The room-temperature ML-estimated band gap of Cd0.1Ca0.9O is 5.9 eV.
ML-estimated energy gap of Ba6B2SnO11 at 300 K: 3.83 electronvolts
For the model, In4MgP4S gets an ML-estimated band gap energy of 1.58 eV.
Note that the room-temperature ML-estimated band gap of La3LuTe6 is 0.39 electron volts.
Room-temperature ML-estimated band gap of Sn0.94Ti0.06O2: 4.0 eV
At 300 K, AgCsLa2Se10Sn3 has an ML-estimated band gap of 1.5 eV.
Inset: Ta2VS5O; ML-estimated band gap = 0.43 eV.
Assume the ML-estimated band gap of Y0.9Lu0.1P3Pb3O12 is 4.36 electronvolts.